Predictions of a model fitted to DFT for possibly hypothetical materials:

formula & theory & remark & predicted Tauc gap [eV] \\
\hline
a-Ge–Te–S (12 at.% Ge, 13 at.% Te and 75 at.% S) & ML-r²SCAN with HSE06's shift & a learned potential made the glass; this method failed a lab check & 1.63 \\
a-Si₀.₅₂Ba₀.₃₇Na₀.₁₁Ox & ML-r²SCAN with HSE06's shift & a learned potential made the glass; this method failed a lab check & 5.81 \\
amorphous Fe84Co16 oxynitride with 15% N & ML-r²SCAN with HSE06's shift & a learned potential made the glass; this method failed a lab check & 3.39 \\
a-Ta–Ge–Te–Se (21 at.% Ta, 8 at.% Ge, 7 at.% Te and 64 at.% Se) & ML-r²SCAN with HSE06's shift & a learned potential made the glass; this method failed a lab check & 1.60 \\